# Learned estimates of DFT results for real and hypothetical materials (not first-principles results)

a-Si<sub>25.2</sub>Y<sub>15.4</sub>O<sub>30.9</sub>N<sub>28.5</sub>
functional: ML-r²SCAN with HSE06's shift
remark: a learned potential made the glass; this method failed a lab check
estimated Tauc gap: 4.47 eV

amorphous Si81Ti10Ba9 oxynitride with 37% N
functional: ML-r²SCAN with HSE06's shift
remark: a learned potential made the glass; this method failed a lab check
estimated Tauc gap: 3.68 eV

a-In-Ga-Te (19 at.% Ga and 3 at.% Te, balance In)
functional: ML-r²SCAN with HSE06's shift
remark: a learned potential made the glass; this method failed a lab check
estimated Tauc gap: 0.88 eV

a-Hf<sub>34.3</sub>Sr<sub>3</sub>O<sub>45.2</sub>N<sub>17.6</sub>
functional: ML-r²SCAN with HSE06's shift
remark: a learned potential made the glass; this method failed a lab check
estimated Tauc gap: 3.71 eV

amorphous Si89Sr5Mg3Ti3 oxide
functional: ML-r²SCAN with HSE06's shift
remark: a learned potential made the glass; this method failed a lab check
estimated Tauc gap: 5.09 eV

amorphous Lu45Si31Ta24 oxide
functional: ML-r²SCAN with HSE06's shift
remark: a learned potential made the glass; this method failed a lab check
estimated Tauc gap: 5.20 eV

amorphous Al54Y40Zr6 oxide
functional: ML-r²SCAN with HSE06's shift
remark: a learned potential made the glass; this method failed a lab check
estimated Tauc gap: 5.67 eV

amorphous Si82B18 oxynitride with 5% N
functional: ML-r²SCAN with HSE06's shift
remark: a learned potential made the glass; this method failed a lab check
estimated Tauc gap: 7.20 eV